Values estimated by a neural network for real and hypothetical materials (not first-principles results):

| crystal | space group | case | functional | remark | acceptor ionization energy (0/-) [eV] |
|---|---|---|---|---|---|
| Cu₂S₃Si | Cc, monoclinic | Pt replacing Si | ML-r²SCAN with HSE06 band edges | further charges may be stable | 0.8 |
| GeOY₂ | I4̄2d, tetragonal | N replacing O | ML-DFT-HSE06 | further charges may be stable | 0.0 |
| BaCuO₂ | Cmcm, orthorhombic | vanadium replacing Cu | ML-r²SCAN with HSE06 band edges | further charges may be stable | 2.5 |
| K3Na3Mg3Sn5Se16 | P21 | Na vacancy | ML-DFT-HSE06 | further charges may be stable | 0.6 |
| Be₂Cl₆Te₇ | Pnnm, orthorhombic | Se replacing Cl | ML-r²SCAN+rVV10 with HSE06 band edges | further charges may be stable | 0.5 |
| MoO₃ | P2₁/m, monoclinic | N replacing O | ML-r²SCAN+rVV10 with HSE06 band edges | further charges may be stable | 2.0 |
| KRbTe₃Zr | I222, orthorhombic | Zr vacancy defect | ML-DFT-HSE06 | further charges may be stable | 0.9 |
| Al₃As₂CuSe₂ | P4̄m2, tetragonal | Zn replacing Al | ML-r²SCAN with HSE06 band edges | further charges may be stable | 0.1 |
| HfO2 | P21/c | N on O's site | ML-PBE0 | further charges may be stable | 2.5 |
| CdCu₂S₃SeSi | Cm, monoclinic | Li replacing Cd | ML-DFT-HSE06 | further charges may be stable | 0.1 |
| GePRb₃Se₇ | P1̄, triclinic | Cl replacing Se | ML-DFT-HSE06 | further charges may be stable | 1.3 |
| NaNiO₅SrU | P1, triclinic | Na antisite on the U site | ML-r²SCAN with HSE06 band edges | further charges may be stable | 0.9 |
| SiAs2 | Pbam | Ge on As's site | ML-r²SCAN+rVV10 with HSE06 band edges | further charges may be stable | 0.5 |
| AlS₆Sm₃ | Cmc2₁, orthorhombic | S antisite on the Sm site | ML-r²SCAN with HSE06 band edges | further charges may be stable; 4f levels left out | 1.2 |
| Mg2ZnSeS2 | Cmc21 | N on S's site | ML-DD-RSH-CAM | further charges may be stable | 1.4 |
| LaO₉Sb₃ | Cmcm, orthorhombic | Sc replacing La | ML-DD-RSH-CAM | further charges may be stable | 4.9 |